Estimates from a network trained on simulations for possibly hypothetical materials

amorphous Co40Ta45B15; ML-r2SCAN (remark: a learned potential made the glass); energy of formation: -0.1 eV per atom
indium arsenide/CdSSe (Se content 87.5%) heterostructure, pseudomorphic on GaSb(110); ML-HSE06 + SOC (remark: this method failed a lab check); valence band offset of the first layer with respect to the second layer: 0.9 eV
1L-α-In2Se3 (tetrahedral indium down)/silver(100); ML-r2SCAN+rVV10 with HSE06 band edges (remark: this method failed a lab check); electron injection barrier: 0.1 eV
amorphous 90.1GeO2-9.9Ta2O5 (mol%); ML-r2SCAN+rVV10 (remark: a learned potential made the glass); Young's modulus E: 54 GPa
barium stannate/SrZr0.75Ti0.25O3 heterostructure, pseudomorphic on BaSnO3(001); an ML model of a dielectric-dependent hybrid + SOC (remark: this method failed a lab check); valence band offset of the first layer with respect to the second layer: -0.2 eV
1L-WSi2N4/hafnium nitride (100); ML-r2SCAN+rVV10; work of separation without relaxation: 0.7 J/m^2
β-(La0.125Ga0.875)2O3/β-(Al0.75Ga0.25)2O3 heterostructure, pseudomorphic on β-In2O3(001); an ML model of a dielectric-dependent hybrid + SOC (remark: this method failed a lab check); conduction band offset of the second layer with respect to the first layer: 0.9 eV
platinum silicide (100) contact on rhombohedral germanium telluride (11-20); ML-r2SCAN+rVV10 with HSE06 band edges (remark: this method failed a lab check); electron injection barrier: 0.7 eV
MgBeSi2P4 (space group I-4), Ti on Si's site; an ML model of the study of a defect (r2SCAN, against HSE06's band edges) (remark: further charges may be stable); E_form (mid-gap Fermi level, growth conditions favoring the defect): 1.6 eV
amorphous Si13Ga8Se45S34; ML-HSE06 (remark: a learned potential made the glass); estimated electronic gap not counting tail states: 2.4 eV
BiRhS (space group P213), Sb_S, at the chemical potential limit most favorable to the defect; ML-r2SCAN with HSE06 band edges (remark: further charges may be stable); formation energy (E_F = E_g/2): 1.1 eV
Y3Ta4Ga7(001) (space group C2/m); ML-r2SCAN; work function: 3.9 eV